1. Ni1 O9 P2 Te1 (No. 62): ML-r2SCAN+U Poisson ratio 0.228
2. Ca1 Pd9 Ti2 (No. 123): ML-r2SCAN Poisson ratio 0.316
3. Cu2 Ir1 Ti6 (No. 189): ML-r2SCAN Poisson ratio 0.348
4. YZn2 (P63/mmc): ML-r2SCAN Poisson ratio 0.250
5. F7 K1 Ni2 Rb2 (No. 139): ML-r2SCAN+U Poisson ratio 0.288
6. Ga4 Sc3 (No. 71): ML-r2SCAN Poisson ratio 0.223
7. F1 P1 Y2 (No. 63): ML-r2SCAN Poisson ratio 0.261
8. Nb6 Ru1 Zn2 (No. 69): ML-r2SCAN Poisson ratio 0.343
9. Bi3GaS6 (R3m): ML-r2SCAN+rVV10 Poisson ratio 0.313
10. Ba3La3Sc18Zn4 (Immm): ML-r2SCAN Poisson ratio 0.258
11. Cu1 Mo1 O8 P2 (No. 11): ML-r2SCAN+U Poisson ratio 0.204
12. B6 Hf1 V2 (No. 191): ML-r2SCAN Poisson ratio 0.156
13. Co1 In2 Pd12 (No. 164): ML-r2SCAN Poisson ratio 0.365
14. Ir2 Sb3 (No. 11): ML-r2SCAN Poisson ratio 0.307
15. As2 C1 P1 V4 (No. 10): ML-r2SCAN Poisson ratio 0.222
16. Ba1 Pt3 Sn1 (No. 129): ML-r2SCAN Poisson ratio 0.343